The numbers that follow are not calculations or measurements: all are machine-learned estimates of what the specified method would give. Some random noise has been added.

In ML-r2SCAN+rVV10, the relaxed separation work associated with AgMg (110) on Si-terminated Ti3SiC2 (0001) with B impurities at 6.7e14 cm⁻² between them (remark: this method has passed no lab check, and failed one on pairs that react) is 1.8 J m-2.
For the Ca_Ge-La_Ge complex in α-Ge, ML-HSE06 gives the E_bind (neutral pair from neutral constituents, energy released on pairing) as 2.4 eV.
For an interface between Y2Au and SiGe (110) containing an interstitial Cl atom (remark: an idealized interface), ML-r²SCAN gives the segregation energy per atom (most stable interface position minus a position inside the semiconductor) as about -4.0 eV.
If you need the relaxed work of separation (cost per unit area of detaching the film, with the impurity on the more favourable face) for In (101) deposited over F at a dose of 8.1e14 cm^-2 on MgF2 (110) (remark: this method failed a lab check: a work of adhesion's change between two substrates), ML-r2SCAN+rVV10 gives 1.03 J m-2.
Next is a complex of a Sc-for-Ga substitution and an Y-for-Ga substitution in alpha-GaN, where ML-HSE06 puts the binding energy (positive if they attract) (between neutral defects) at 0.7 eV.
For Be (0001) in contact with MgF2 (101) across an interface containing an amount of H equivalent to 0.21 ML (remark: not checked against measurements), we find the ML-r²SCAN relaxed work of separation (cost per unit area of detaching the film, with the impurity on the more favourable face) to be 0.1 J m-2.
The relaxed film-substrate work of separation obtained with ML-r²SCAN for a film of Ti (0001) on TiB (210) with 6.0e14 N atoms per square centimetre at the interface (remark: not checked against measurements) is 3.6 J m-2.
